# Properties predicted by machine learning for real and hypothetical materials

compound & space group & method & result \\
\hline
Sc4MgPd2Ga & R-3m & ML-DFT-r2SCAN & electrical resistivity times electron mean free path (ρ·λ) for transport along the best axis 14 ×10⁻¹⁶ Ω m² \\
FeNbZrO6 & P42nm & ML-r2SCAN+U & ab-plane hole mass 1.8 m0 \\